Machine-learning estimates, not calculations

With surrogate r2SCAN+rVV10, we obtain for ZrB₁₂ (111)/PbI₂ (0001) [4H polytype] (remark: this method failed a lab check: work of separation) a work of separation (WoS) of 0.36 J m⁻².

With surrogate r2SCAN+rVV10, we obtain for Cmcm CaTi2O4(001) on I-4 InPS4(100) (remark: this method failed a lab check: work of separation) a work of separation (WoS) of 1.86 J m⁻².

With surrogate r2SCAN+rVV10, we obtain for RhSi (100)/Ca₄P₂O (001) (remark: this method failed a lab check: work of separation) a work of separation (WoS) of 2.07 J m⁻².

With surrogate r2SCAN+rVV10, we obtain for TlI (010)/InGaZnO₄ (112̄0) a work of separation (WoS) of 0.54 J m⁻².

Calculations on P4/nmm SnO(001) on Pnma CaZrO3(100) with surrogate r2SCAN+rVV10 yield a work of separation (WoS) of 0.46 J m⁻².

Calculations on ZrS₂ (0001)/CsICl₂ (112̄0) with surrogate r2SCAN+rVV10 yield a work of separation (WoS) of 0.21 J m⁻².

Calculations on TiSi₂ (001) (Cmcm)/AuZn (110) with surrogate r2SCAN+rVV10 yield a work of separation (WoS) of 2.14 J m⁻².

With surrogate r2SCAN+rVV10, we obtain for Ag₂SeO₄ (001)/ScAl₃C₃ (0001) a work of separation (WoS) of 2.52 J m⁻².

Calculations on Pt (111) on top of FeB-structured TiSi (001) with surrogate r2SCAN+rVV10 (remark: this method has passed no lab check, and failed one on pairs that react) yield an interfacial cleavage energy of 4.68 J m⁻².

With surrogate r2SCAN+rVV10, we obtain for PtSi (101)/body-centered cubic W (110) a work of separation (WoS) of 4.07 J m⁻².

Calculations on IrO₂ (101)/rhombohedral GeTe (112̄0) with surrogate r2SCAN+rVV10 (remark: this method failed a lab check: work of separation) yield a work of separation (WoS) of 1.67 J m⁻².

With surrogate r2SCAN+rVV10, we obtain for MnIr (101)/Ta₂C (011̄1) a work of separation (WoS) of 4.15 J m⁻².

With surrogate r2SCAN+rVV10, we obtain for I-42d AgGaS2(101) on Pnma Sb2S3(100) a work of separation (WoS) of 0.27 J m⁻².

Calculations on NbRu (111)/AuSn (101̄1) with surrogate r2SCAN+rVV10 yield a work of separation (WoS) of 3.35 J m⁻².

Calculations on FeNi₃ (100)/HgPo (100) with surrogate r2SCAN+rVV10 yield a work of separation (WoS) of 2.46 J m⁻².

Calculations on P213 RhSi(100) on Fm-3m ThO2(111) with surrogate r2SCAN+rVV10 (remark: this method failed a lab check: work of separation) yield a work of separation (WoS) of 1.14 J m⁻².

Calculations on Ti₂N (210)/rhombohedral Ga₂O₃ (011̄2) with surrogate r2SCAN+rVV10 (remark: this method failed a lab check: work of separation) yield a work of separation (WoS) of 3.24 J m⁻².

Calculations on HgPo (100)/GeS (100) with surrogate r2SCAN+rVV10 (remark: this method failed a lab check: work of separation) yield a work of separation (WoS) of 0.42 J m⁻².

Calculations on Fd-3m Ge(110) on P3221 SiO2(10-11) with surrogate r2SCAN+rVV10 yield a work of separation (WoS) of 1.81 J m⁻².

With surrogate r2SCAN+rVV10, we obtain for PrMg (100)/YPtSb (110) (remark: this method failed a lab check: work of separation) a work of separation (WoS) of 2.07 J m⁻².

With surrogate r2SCAN+rVV10, we obtain for Sr(111) on SrO(001) (rock salt structure) (remark: this method failed a lab check: a work of adhesion's change between two substrates) an interfacial cleavage energy of 0.58 J m⁻².

Calculations on Cu₂CdSnTe₄ (001)/SrTiO₃ (100) with surrogate r2SCAN+rVV10 yield a work of separation (WoS) of 0.58 J m⁻².

With surrogate r2SCAN+rVV10, we obtain for Pm-3m K3AuO(110) on Fm-3m Rb2Te(111) a work of separation (WoS) of 0.46 J m⁻².

Calculations on P21/m ZrTe3(001) on Pm-3m ScPd3(100) with surrogate r2SCAN+rVV10 yield a work of separation (WoS) of 1.95 J m⁻².

Calculations on Pm-3m FeNi3(111) on F-43m InP(111)B with surrogate r2SCAN+rVV10 (remark: this method failed a lab check: work of separation) yield a work of separation (WoS) of 2.76 J m⁻².

Calculations on Ir (111) on top of In₂O₃ (112̄0) (corundum type) with surrogate r2SCAN+rVV10 (remark: this method failed a lab check: a work of adhesion's change between two substrates) yield an interfacial cleavage energy of 1.69 J m⁻².

Calculations on HfRu (110)/Ta (100) with surrogate r2SCAN+rVV10 yield a work of separation (WoS) of 4.22 J m⁻².

With surrogate r2SCAN+rVV10, we obtain for AlGaN₂ (100) [wurtzite (11-20)]/cubic HfO₂ (110) a work of separation (WoS) of 2.03 J m⁻².

With surrogate r2SCAN+rVV10, we obtain for V₃Ge (110)/tetragonal YSi₂ (001) a work of separation (WoS) of 4.6 J m⁻².

Calculations on Hf₅Te₄ (110)/TiN (100) with surrogate r2SCAN+rVV10 yield a work of separation (WoS) of 1.06 J m⁻².

With surrogate r2SCAN+rVV10, we obtain for Fm-3m Ca(111) on Fm-3m SrTe(100) (remark: this method failed a lab check: work of separation) a work of separation (WoS) of 0.6 J m⁻².

Calculations on Er (101̄0)/TaAs (103) with surrogate r2SCAN+rVV10 yield a work of separation (WoS) of 2.91 J m⁻².